# Output of a DFT surrogate for materials that may not exist

| formula | space group | functional | E_form [eV per atom] |
|---|---|---|---|
| Rh3TlAl2 | P4/mmm | ML-DFT (PBEsol) | -0.71 |
| La₃Ge₆BRhN₁₁ | C2/m | ML-DFT (r2SCAN) | -0.67 |